Machine-learning estimates.

ML-r2SCAN run on cubic Zn13Ge3(110) surface in No. 221 finished: γ_surf = 0.54 J m-2
ML-r2SCAN run on trigonal La2NaPS2(0001) surface in No. 164 finished: γ_surf = 0.49 J m-2
ML-r2SCAN+rVV10 run on SiOS in P42/nmc, (001) surface finished: γ_surf = 0.10 J m-2
ML-r2SCAN run on NaMgIrH6 in F-43m, (211) surface finished: γ_surf = 0.62 J m-2